A machine-learned model estimated all of the following values to approximate the stated functional; they are not calculations or measurements. Some random noise has been added.

Modelling V_Mg-Crᵢ in MgO (#225) with ML-estimated HSE06, one finds that the Eb for neutral pair from neutral constituents (energy released on pairing) is 10.97 eV.
The ML-estimated HSE06 result for the binding energy (positive if they attract) (between neutral defects) of the vacancy–Cl complex (Va_P–Cl_P) in ZB indium phosphide is 1.66 eV.
For a defect pair of cobalt at an interstitial site and hydrogen at an interstitial site in CuAu-I ordered In₀.₅Ga₀.₅As (alloy in an ordered configuration), ML-estimated HSE06 gives the E_bind for neutral defects (positive if bound) as 2.0 eV.
Property: binding energy (positive if they attract) (between neutral defects); system: Te on O's site next to interstitial Cu in bixbyite In2O3 (Ia-3); ML-estimated HSE06 value: 0.40 eV.
